| Compound | Space group | Functional | Shear modulus G [GPa] |
|---|---|---|---|
| In2Y7Ca3 | R-3m | ML-r2SCAN | 23.1 |
| HgCo4Zr | F-43m | ML-r2SCAN | 47.3 |